At the ML-r²SCAN+rVV10 with HSE06 band edges level, the R3m BaTiO3 (11-20)/R-3m NaScO2 (10-14) heterointerface shows a VBM of BaTiO3 relative to NaScO2 of -0.9 eV. According to ML-r²SCAN+rVV10 with HSE06 band edges, F-43m GaP(110) on Cm ScAl3N4(010) [wurtzite (11-20)] has a VBM of GaP relative to ScAl3N4 of 1.8 eV. At the ML-r²SCAN+rVV10 with HSE06 band edges level, the Fm-3m SrF2 (111)/R-3m Bi2Te3 (0001) heterointerface shows a VBM of SrF2 relative to Bi2Te3 of -4.1 eV. At the ML-r²SCAN+rVV10 with HSE06 band edges level, the C2/c Lu2SiO5 (10-1)/P-3m1 SnSe2 (0001) heterointerface shows a VBM of Lu2SiO5 relative to SnSe2 of -1.5 eV. According to ML-r²SCAN+rVV10 with HSE06 band edges, the P63/mmc GaSe (0001)/I-42m Zr3GeO8 (001) heterointerface has a VBM of GaSe relative to Zr3GeO8 of 3.2 eV. At the ML-r²SCAN+rVV10 with HSE06 band edges level, the P212121 BaGeO3 (001)/Immm Li2PdO2 (001) heterointerface shows a VBM of BaGeO3 relative to Li2PdO2 of -2.3 eV. At the ML-r²SCAN+rVV10 with HSE06 band edges level, the P-4m2 CdZnTe2 (001) [zincblende (100)]/P4/nmm LaOF (100) heterointerface, lattice match 3 shows a VBM of CdZnTe2 relative to LaOF of 2.7 eV. At the ML-r²SCAN+rVV10 with HSE06 band edges level, P4/nmm Bi2OS2(001) on I41/amd LuPO4(100) shows a VBM of Bi2OS2 relative to LuPO4 of 3.0 eV. At the ML-r²SCAN+rVV10 with HSE06 band edges level, Fm-3m CaF2(110) on F-43m InP(110) shows a VBM of CaF2 relative to InP of -5.1 eV. According to ML-r²SCAN+rVV10 with HSE06 band edges, the P4mm BaTiO3 (100)/I-4 Cu2ZnSnS4 (100) heterointerface has a VBM of BaTiO3 relative to Cu2ZnSnS4 of -0.5 eV. At the ML-r²SCAN+rVV10 with HSE06 band edges level, P21/c As2S3(010) on P63/mmc WSe2(0001) shows a VBM of As2S3 relative to WSe2 of -1.1 eV. According to ML-r²SCAN+rVV10 with HSE06 band edges, the Fm-3m SrCl2 (110)/I41/amd TbVO4 (100) heterointerface (remark: 4f levels left out) has a VBM of SrCl2 relative to TbVO4 of 0.6 eV.